Within ML-r2SCAN+rVV10, ordered CaMg0.5Hg0.5S2 (Pc) is found to have a me* of 0.40 m_0.
Within ML-r2SCAN meta-GGA, NaAc(CO3)2 (Pmc21) is found to have a me* of 0.87 m_0.
TlNbO4 (P2/c) was studied in ML-r2SCAN meta-GGA, where its me* equals 1.01 m_0.
Ca3La2Ag3CrF18 (P1) was studied in ML-r2SCAN meta-GGA, where its me* equals 3.5 m_0.